Surrogate-model predictions

ML-estimated HSE06 predicts that Y on the Al sublattice and the Se_O substitutional defect on neighbouring sites in alpha-Al2O3 (remark: shallow levels aren't counted) has a E(+1/0) − E_VBM of 2.16 eV.
ML-predicted HSE06 predicts that a complex of a K atom occupying a Ga site and an extra, interstitial H atom in β-Ga2O3 (C2/m) (remark: shallow levels aren't counted) has a 0/-1 charge-state transition energy above the VBM of 1.24 eV.
estimated HSE06 gives the B_Si-Ge_Si complex in 3C-SiC (remark: shallow levels aren't counted) a 0/-1 thermodynamic level (from VBM) of 0.4 eV.
estimated HSE06 predicts that P at a Hf site paired with Sn in place of one Hf atom in m-HfO2 (remark: shallow levels aren't counted) has a thermodynamic +1/-1 level above the valence band of 4.03 eV.
surrogate HSE06 gives a V_In vacancy beside substitutional calcium on the indium sublattice in bixbyite In2O3 (Ia-3) (remark: shallow levels aren't counted) a ε(0/-1) − E_V of 1.48 eV.
estimated HSE06 predicts that Cr at an interstitial site paired with the O-on-N substitution at nearest-neighbour distance in bulk hexagonal BN (remark: shallow levels aren't counted) has a position of the 0/-1 level above the VBM of 5.11 eV.
surrogate HSE06 gives P on O's site next to interstitial Be in alpha-quartz GeO2 (remark: shallow levels aren't counted) a +4/+3 charge-state transition energy above the VBM of 0.49 eV.
estimated HSE06 gives the nearest-neighbour configuration of substitutional Mg on the C site and the Co_i defect in diamond (remark: shallow levels aren't counted) a 0/-1 level, VBM-referenced of 2.45 eV.